Estimated by a model fitted to DFT

1. Cmce Bi2TeO6(010) on Fm-3m KF(100): ML-r²SCAN+rVV10 work of separation 0.75 J/m²
2. Pa-3 PdAs2(100) on Fm-3m BaO(100): ML-r²SCAN+rVV10 (remark: this method failed a lab check: work of separation) work of separation 0.64 J/m²
3. ZrSi2 (010)/BaGeO3 (001): ML-r²SCAN+rVV10 (remark: this method failed a lab check: work of separation) work of separation 1.23 J/m²
4. La2O2S (0001)/SrMg2Sb2 (0001): ML-r²SCAN+rVV10 work of separation 0.93 J/m²
5. Zr5Si3 (10-10)/YH2 (111): ML-r²SCAN+rVV10 work of separation 2.16 J/m²
6. P63/mcm Hf5Ge3(10-10) on R32 Ni3S2(10-11): ML-r²SCAN+rVV10 work of separation 3.34 J/m²
7. Nb (100)/K2HgO2 (001): ML-r²SCAN+rVV10 (remark: this method failed a lab check: work of separation) work of separation 3.04 J/m²
8. Cu (111)/Bi (01-15): ML-r²SCAN+rVV10 work of separation 1.49 J/m²
9. PbS (100)/AgScO2 (0001): ML-r²SCAN+rVV10 work of separation 1.38 J/m²
10. P6222 NbSi2(10-11) on Fm-3m YB12(100): ML-r²SCAN+rVV10 work of separation 3.33 J/m²
11. Al(001) on TaN(110) (rock salt structure): ML-r²SCAN+rVV10 (remark: this method has passed no lab check, and failed one on pairs that react) work of separation 3.18 J/m²
12. TlCl (110)/ScVO4 (101): ML-r²SCAN+rVV10 work of separation 0.84 J/m²
13. RbHoS2 (11-20)/CaO2H2 (0001): ML-r²SCAN+rVV10 work of separation 0.49 J/m²
14. TaN (10-11) [P-6m2]/CoAl (110): ML-r²SCAN+rVV10 work of separation 4.75 J/m²
15. Al (111) in contact with ZrC (110) (rock salt type): ML-r²SCAN+rVV10 (remark: this method has passed no lab check, and failed one on pairs that react) work of separation 3.78 J/m²
16. ZrIr3 (110)/Sn (100): ML-r²SCAN+rVV10 work of separation 3.72 J/m²
17. P6/mmm NbAu2(10-10) on P212121 ZnO2H2(010): ML-r²SCAN+rVV10 (remark: this method failed a lab check: work of separation) work of separation 2.28 J/m²
18. Y2BiO2 (103)/TaB2 (10-12): ML-r²SCAN+rVV10 work of separation 2.01 J/m²
19. InGaP2 (100) [zincblende (110)]/NdRhO3 (001): ML-r²SCAN+rVV10 work of separation 1.84 J/m²
20. YPt3 (100)/TiAl3 (112): ML-r²SCAN+rVV10 work of separation 4.58 J/m²
21. ZrAl3 (001)/MoN (10-10): ML-r²SCAN+rVV10 work of separation 3.7 J/m²
22. K (110)/InP (100): ML-r²SCAN+rVV10 (remark: this method failed a lab check: work of separation) work of separation 1.22 J/m²
23. Ru5Si3 (110)/NaLuS2 (10-14): ML-r²SCAN+rVV10 (remark: this method failed a lab check: work of separation) work of separation 1.82 J/m²
24. SrMg2N2 (0001)/SiC (110) [F-43m]: ML-r²SCAN+rVV10 work of separation 2.37 J/m²
25. hexagonal NbN (10-10)/FeNi (001): ML-r²SCAN+rVV10 work of separation 3.7 J/m²
26. Pb(111) on SnO2(110) (rutile structure): ML-r²SCAN+rVV10 (remark: this method failed a lab check: a work of adhesion's change between two substrates) work of separation 0.97 J/m²
27. ErMg (110)/Zr3AlN (010): ML-r²SCAN+rVV10 work of separation 2.83 J/m²
28. HoHg (100)/BaMoO4 (001): ML-r²SCAN+rVV10 (remark: this method failed a lab check: work of separation) work of separation 1.97 J/m²
29. Pm-3m TbMg(110) on R-3m RbSmO2(10-14): ML-r²SCAN+rVV10 (remark: this method failed a lab check: work of separation) work of separation 0.74 J/m²
30. Cmcm BaPd(111) on P4/mbm Nb3Si2(111): ML-r²SCAN+rVV10 work of separation 2.14 J/m²
31. Al (111)/BaMoO3 (111): ML-r²SCAN+rVV10 work of separation 2.39 J/m²
32. La (111) in contact with MoO3 (100) (molybdite type): ML-r²SCAN+rVV10 (remark: this method failed a lab check: a work of adhesion's change between two substrates) work of separation 4.78 J/m²